# Approximate values from a learned model (not calculations)

formula	functional	remark	static dielectric constant
amorphous Lu0.72Y0.28O0.629N0.581	ML-r2SCAN	a learned potential made the glass	19.0
amorphous B18N16Te29H37 (2.011 g/cc)	ML-r2SCAN	a learned potential made the glass	12.1
amorphous (BaO)0.71(SnO2)0.29	ML-r2SCAN	a learned potential made the glass	15.6
amorphous Si0.74Ba0.17Al0.09O1.087N0.466	ML-r2SCAN	a learned potential made the glass	7.9
amorphous (In2O3)0.399(SnO2)0.601	ML-r2SCAN	a learned potential made the glass	15.6
glassy ZrLaGeOx (Zr:La:Ge = 57:26:17)	ML-r2SCAN	a learned potential made the glass	21.0
amorphous Ge23As38Se39	ML-r2SCAN	a learned potential made the glass	12.2
amorphous (Li2O)0.34(TeO2)0.582(La2O3)0.078	ML-r2SCAN	a learned potential made the glass	14.9
amorphous Sn64In22Al14 oxide	ML-r2SCAN	a learned potential made the glass	14.3
amorphous In10Ti7Ge6Se77	ML-r2SCAN	a learned potential made the glass	13.0
amorphous Si0.78Al0.22O1.62N0.18	ML-r2SCAN	a learned potential made the glass	4.83
amorphous Si68Ti14Ga9Al9 oxide	ML-r2SCAN	a learned potential made the glass	5.33
amorphous Ge10Te45Se45	ML-r2SCAN	a learned potential made the glass	19.5
amorphous Sn41Te25Se34	ML-r2SCAN	a learned potential made the glass	35.6
amorphous B56P23Ca21 oxide	ML-r2SCAN	a learned potential made the glass	5.86
amorphous (SnO2)0.619(In2O3)0.105(HfO2)0.177(SiO2)0.099	ML-r2SCAN	a learned potential made the glass	14.6
amorphous (Nb2O5)0.528(SiO2)0.24(GeO2)0.16(B2O3)0.072	ML-r2SCAN	a learned potential made the glass	14.5
amorphous (SnO2)0.653(SiO2)0.204(ZnO)0.122(In2O3)0.02	ML-r2SCAN	a learned potential made the glass	12.4
amorphous Zn53Ge22W20Si5 oxide	ML-r2SCAN	a learned potential made the glass	10.8
amorphous (Bi2O3)0.355(SrO)0.582(La2O3)0.064	ML-r2SCAN	a learned potential made the glass	16.6
amorphous (SiO2)0.674(La2O3)0.143(ZrO2)0.183	ML-r2SCAN	a learned potential made the glass	10.8
amorphous Ta70Zn13As17	ML-r2SCAN	a learned potential made the glass	18.9
amorphous (SnO2)0.625(Ga2O3)0.136(SiO2)0.159(HfO2)0.08	ML-r2SCAN	a learned potential made the glass	12.7
amorphous Ge33Sb24Se43	ML-r2SCAN	a learned potential made the glass	24.3